Machine-learning estimates, not calculations

When one Ni atom in an interstitial position adjacent to a vacancy on the C sublattice in 4H-SiC is calculated with ML-predicted HSE06, the binding energy (positive if they attract) (v_C(0) + Ni_i(0) → v_C–Ni_i(0)) is 2.18 eV. When Re_Si + V_Si complex carrying total charge +1 in Si (space group Fd-3m) (diamond-cubic) is calculated with surrogate HSE06, the migration barrier is 2.34 eV. When a Sb atom occupying a C site paired with substitutional Te on the C sublattice in diamond is calculated with surrogate HSE06 (remark: shallow levels aren't counted), the E(+3/+1) − E_VBM is 1.79 eV. When substitutional B on the In site adjacent to the Na_Ga substitutional defect in CuAu-I ordered InGaAs2 (space group P-4m2) (an ordered alloy) is calculated with surrogate HSE06, the association energy for B_In(0) + Na_Ga(-2) → B_In–Na_Ga(-2) is 0.36 eV. We ran surrogate HSE on a hafnium vacancy defect next to the vanadium interstitial in hafnium(IV) oxide (space group No. 29) and found that its binding energy (positive if they attract) (v_Hf(-4) + vanadium_i(-1) → v_Hf–vanadium_i(-5)) is 0.61 eV. We ran surrogate r2SCAN on C_O bound to a nearest-neighbour O vacancy with charge -2 in Y3Al5O12 (space group Ia-3d) (garnet) and found that its migration enthalpy is 3.6 eV. We ran estimated HSE06 on the first-neighbour pair formed by As on the Zn sublattice and B on the Zn sublattice in crystalline InGaZnO4, with Ga and Zn ordered in rows and found that its association energy for As_Zn(+3) + B_Zn(+1) → As_Zn–B_Zn(+4) is -0.48 eV. When Nb at a site normally held by Sn directly beside the Te-on-O substitution in rutile SnO2 is calculated with surrogate HSE06, the binding energy for Nb_Sn(+1) + Te_O(0) → Nb_Sn–Te_O(+1) is 0.29 eV. We ran estimated HSE06 on the first-neighbour pair formed by Ag occupying one Ge site and a vacancy on the Ge sublattice in SiGe, ordered as zinc blende (the real alloy is random) and found that its charge-neutral pair binding energy is 1.53 eV. When Ti on Ga's site next to interstitial Be in wurtzite GaN (space group P63mc) is calculated with ML-estimated HSE06, the binding energy (positive if they attract) (Ti_Ga(0) + Be_i(+2) + e⁻ → Ti_Ga–Be_i(+1)) is 0.68 eV. When the Zr-on-Ca substitution and an extra N atom between lattice sites side by side in fluorite CaF2 is calculated with ML-predicted HSE06, the binding energy (positive if they attract) (Zr_Ca(0) + N_i(-1) → Zr_Ca–N_i(-1)) is 0.72 eV. We ran estimated HSE06 on Cl on the N site next to substitutional Mg on the Al sublattice in wurtzite AlN and found that its binding energy (positive if they attract) (Fermi level at mid-gap) is 1.54 eV. We ran estimated HSE06 on Mg on Al's site next to interstitial F in alpha-Al2O3 (space group R-3c) and found that its binding energy (positive if they attract) (Mg_Al(0) + F_i(+1) → Mg_Al–F_i(+1)) is 0.71 eV. When Hf atom at an interstitial site in charge state +1 in zinc-blende CdTe is calculated with ML-predicted r2SCAN, the migration barrier is 1.22 eV. We ran estimated HSE06 on the C_O-Ge_Ga pair in beta-Ga2O3 and found that its binding energy of the neutral pair is 1.39 eV. When the C_Ce-Sc_Ce pair in fluorite CeO2 is calculated with surrogate HSE06, the pair binding energy at total charge +2 is 1.05 eV. When one Sb atom in place of a host Ge atom as a nearest neighbour of a single Cu interstitial in quartz-type GeO2 is calculated with ML-predicted HSE06 (remark: shallow levels aren't counted), the energy of the +3/+2 transition below the conduction band bottom is 4.89 eV. We ran ML-estimated HSE06 on the nearest-neighbour pair of the Mn-on-Zn substitution and Al on the Zn sublattice in zinc-blende ZnSe and found that its reaction energy gain for Al_Zn(+1) + Mn_Zn(0) → Al_Zn–Mn_Zn(+1) is 0.14 eV. We ran ML-estimated HSE06 on boron replacing a gallium atom next to substitutional fluorine on the arsenic sublattice in zinc-blende GaAs and found that its binding energy of the complex formed via B_Ga(0) + F_As(0) → B_Ga–F_As(0) is 0.47 eV. When W at a site normally held by Mo and Al substituting for Mo on neighbouring sites in molybdenite (MoS2) (space group P63/mmc) is calculated with ML-estimated HSE06, the pair binding energy at total charge -2 is -0.09 eV. We ran estimated hybrid DFT (HSE06) on the vanadium interstitial paired with the Li interstitial in boron nitride (space group F-43m) (remark: shallow levels aren't counted) and found that its (+/0) level relative to the valence band maximum is 4.07 eV. We ran ML-HSE06 on interstitial Cu diffusion in HfZrO4 (space group Pc) (ordered ferroelectric, charge +1) and found that its hopping barrier for long-range diffusion is 1.06 eV. When a single Fe atom replacing Ti adjacent to one Zn atom in place of a host Ti atom in antiferrodistortive SrTiO3 is calculated with ML-predicted HSE06, the binding energy (Fermi level at the conduction band's bottom) is -0.27 eV. We ran estimated HSE06 on the 1NN complex of one Al atom in place of a host La atom with Na at an interstitial site in hexagonal La2O3 (space group P-3m1) (remark: shallow levels aren't counted) and found that its transition level above valence band (+1/0) is 4.78 eV.